LaZr6ScN10 (space group I4/mmm) by ML-GW (G₀W₀@r2SCAN) => estimated band gap 0.92 eV
CuZn(110)/polar orthorhombic hafnia-structured ZrO2(100) by ML-r2SCAN+rVV10 (remark: this method failed a lab check) => work of separation 0.85 J/m²
interface of Si0.1875Ge0.78125Sn0.03125 with Ge grown on Si0.75Ge0.25(001) by ML-HSE06 + SOC (remark: this method failed a lab check) => hole barrier from the first layer into the second -0.13 eV
(10-14) ScTaN2 surface (space group R-3m) by ML-RPBE => adsorption energy of H by RPBE -0.12 eV
Li2Y2FeS5 (space group P3m1) by ML-r2SCAN => mean lattice thermal conductivity with one isotope of each element at 300 K by the Boltzmann equation in r2SCAN 3.3 W/(m K)
KPmTe2 (space group P3m1), temperature: 300 by ML-r2SCAN => mean lattice thermal conductivity with one isotope of each element at 300 K by the Boltzmann equation in r2SCAN 1.98 W/(m K)
a-Y0.6La0.4O1.5/MoSe2 monolayer by ML-r2SCAN with hybrid band edges (remark: a learned potential made the glass; this method failed a lab check) => electron barrier 3.24 eV
face-centered cubic Rh(111) deposited on cubic Rb2O(111) by ML-r2SCAN+rVV10 (remark: this method failed a lab check) => work of separation 0.67 J/m²
Dy2Mg2Tl14Ga2Cu (space group Fm-3m) by ML-r2SCAN => shear modulus 9.7 GPa
SnSiS4 (space group I-4), Al on Sn's site by ML-r2SCAN with HSE06 band edges (remark: further charges may be stable) => transition level above valence band (0/-1) 0.90 eV
amorphous Se0.47Ge0.21Ga0.19S0.13 by an ML model of a learned potential => density 4.32 g/cm³
(111) Mg2Ru21B6 surface (space group Fm-3m) by ML-RPBE => adsorption energy of C by RPBE 1.17 eV
Mg3InPb2 (space group Cmmm) by ML-r2SCAN => energy of formation -0.07 eV/atom
TaAu2Ru (space group P4/mmm) by ML-r2SCAN => energy of formation -0.05 eV/atom
C18H16CuLi2O16 (space group P-1) by ML-r2SCAN+rVV10 => hole mass 21.1 m_e
Ag(001)/ZrSi(210) by ML-r2SCAN+rVV10 (remark: this method failed a lab check) => work of separation 2.10 J/m²
Cu3Sb (copper(I) antimonide) (space group I4/mmm) by ML-r2SCAN => energy of formation 0.15 eV/atom
InAs0.125P0.875/ZnSe0.8125Te0.1875 on GaAs(001) by ML-HSE06 + SOC (remark: this method failed a lab check) => hole barrier from the first layer into the second 0.33 eV
RbSeO2Cl (space group Fdd2) by ML-r2SCAN => hole mass 2.65 m_e
Ba12Ga9Fe2Ge5 (space group C2/c) by ML-r2SCAN => energy of formation -0.49 eV/atom
In0.9375Ga0.0625As0.9375Sb0.0625/GaAs0.75Sb0.25 on InAs(001) by ML-HSE06 + SOC (remark: this method failed a lab check) => hole barrier from the first layer into the second -0.35 eV
NiSb (nickel monoantimonide) (space group P63/mmc), (11-22) surface plane by an ML model of the study of adsorption in HSE06+D4 (starting from r2SCAN's structures) => adsorption energy of OH by HSE06+D4 0.29 eV
beta-titanium, isolated Sr solute atom by ML-r2SCAN => heat of solution from its element 3.03 eV
CdZnTe2(110) with a Ti2AlN overlayer by ML-r2SCAN => interface energy -0.11 J/m²